Estimates for ideal, clean interfaces

Task: estimate the estimated r2SCAN+rVV10 result for Cmcm YGe3(021) on Fm-3m Ir(111).
Answer: work of separation W_sep 3.6 J m-2

Q: What does estimated r2SCAN+rVV10 give for hexagonal Cr2AlC(0001)/orthorhombic Hf3AlN(001)?
A: The work of separation W_sep is 4.2 J m-2.

Q: What does estimated r2SCAN+rVV10 give for hexagonal Hf(0001)/trigonal BaMg2As2(0001) (remark: this method failed a lab check: work of separation)?
A: The work of separation W_sep is 1.5 J m-2.

Task: estimate the estimated r2SCAN+rVV10 result for cubic Ag(111)/hexagonal Pt2Ge(10-11).
Answer: work of separation W_sep 2.4 J m-2

Task: estimate the estimated r2SCAN+rVV10 result for cubic HfRu(100)/tetragonal Sn(110).
Answer: work of separation W_sep 3.5 J m-2

Q: What does estimated r2SCAN+rVV10 give for cubic Al(100)/orthorhombic ZrSi(111)?
A: The work of separation W_sep is 2.2 J m-2.

Q: What does estimated r2SCAN+rVV10 give for hexagonal HfB2(10-11)/cubic MgSe2(110) (remark: this method failed a lab check: work of separation)?
A: The work of separation W_sep is 2.1 J m-2.

Q: What does estimated r2SCAN+rVV10 give for tetragonal YB4(110)/hexagonal YCo5(10-10)?
A: The work of separation W_sep is 4.5 J m-2.

Task: estimate the estimated r2SCAN+rVV10 result for cubic PdGa(111)/tetragonal HfGeO4(112) (remark: this method failed a lab check: work of separation).
Answer: work of separation W_sep 1.6 J m-2

Q: What does estimated r2SCAN+rVV10 give for R-3m RbDyO2(10-14) on P-3m1 MgBr2(0001)?
A: The work of separation W_sep is 0.3 J m-2.

Task: estimate the estimated r2SCAN+rVV10 result for cubic GaSb(110)/rhombohedral LiRhO2(10-14).
Answer: work of separation W_sep 1 J m-2

Task: estimate the estimated r2SCAN+rVV10 result for Fm-3m LaTe(100) on P3121 GeO2(01-11) (remark: this method failed a lab check: work of separation).
Answer: work of separation W_sep 3.2 J m-2

Q: What does estimated r2SCAN+rVV10 give for cubic Co(110)/rhombohedral CdCl2(0001) (remark: this method failed a lab check: work of separation)?
A: The work of separation W_sep is 0.5 J m-2.

Q: What does estimated r2SCAN+rVV10 give for Fm-3m NbN(100) on P42/mmc PtS(101) (remark: this method failed a lab check: work of separation)?
A: The work of separation W_sep is 1.9 J m-2.

Q: What does estimated r2SCAN+rVV10 give for Pm-3m VRh3(100) on P42/nmc ZrO2(100) (remark: this method failed a lab check: work of separation)?
A: The work of separation W_sep is 2.2 J m-2.

Q: What does estimated r2SCAN+rVV10 give for Pd(111) on BaO-ended BaTiO3(001) (cubic perovskite structure) (remark: this method failed a lab check: a work of adhesion's change between two substrates)?
A: The work of separation W_sep is 0.9 J m-2.

Q: What does estimated r2SCAN+rVV10 give for cubic LuS(100)/orthorhombic CoGe2(201)?
A: The work of separation W_sep is 2 J m-2.

Q: What does estimated r2SCAN+rVV10 give for P6/mmm NbB2(10-11) on Fm-3m LaBi(100)?
A: The work of separation W_sep is 1.5 J m-2.

Q: What does estimated r2SCAN+rVV10 give for orthorhombic Zn2SnO4(001) [spinel (100)]/tetragonal BaHCl(001)?
A: The work of separation W_sep is 0.6 J m-2.

Task: estimate the estimated r2SCAN+rVV10 result for P63mc AlN(10-10) on P212121 GeF2(101).
Answer: work of separation W_sep 2.2 J m-2

Task: estimate the estimated r2SCAN+rVV10 result for hexagonal Mg(10-10)/cubic YH2(111).
Answer: work of separation W_sep 1.2 J m-2

Q: What does estimated r2SCAN+rVV10 give for hexagonal La(0001)/hexagonal RhTe(10-10)?
A: The work of separation W_sep is 2.7 J m-2.

Q: What does estimated r2SCAN+rVV10 give for hexagonal Cr2AlC(0001)/cubic ScPd3(111)?
A: The work of separation W_sep is 4.6 J m-2.

Task: estimate the estimated r2SCAN+rVV10 result for cubic Al(100)/rhombohedral RbLuS2(10-14) (remark: this method failed a lab check: work of separation).
Answer: work of separation W_sep 0.5 J m-2

Q: What does estimated r2SCAN+rVV10 give for W(110) (Im-3m)/monoclinic Ba2TiO4(10-1) (remark: this method failed a lab check: work of separation)?
A: The work of separation W_sep is 1.5 J m-2.

Task: estimate the estimated r2SCAN+rVV10 result for tetragonal Pt2Si(101)/monoclinic CoGe(110).
Answer: work of separation W_sep 2.9 J m-2

Task: estimate the estimated r2SCAN+rVV10 result for Cmcm Hf3AlN(021) on Im-3m Na(100).
Answer: work of separation W_sep 1.1 J m-2

Q: What does estimated r2SCAN+rVV10 give for cubic Rb2Te(110)/tetragonal Ba2CaWO6(112)?
A: The work of separation W_sep is 1.1 J m-2.

Q: What does estimated r2SCAN+rVV10 give for hexagonal LiNbO2(0001)/tetragonal BaCu2O2(100)?
A: The work of separation W_sep is 1.4 J m-2.

Task: estimate the estimated r2SCAN+rVV10 result for cubic Ca(111)/tetragonal PbTiO3(100) (remark: this method failed a lab check: work of separation).
Answer: work of separation W_sep 2.4 J m-2

Q: What does estimated r2SCAN+rVV10 give for tetragonal NbBO4(110)/monoclinic MnPS3(001)?
A: The work of separation W_sep is 0.2 J m-2.

Task: estimate the estimated r2SCAN+rVV10 result for rhombohedral Ga2O3(01-12)/orthorhombic GdAlO3(100).
Answer: work of separation W_sep 1.7 J m-2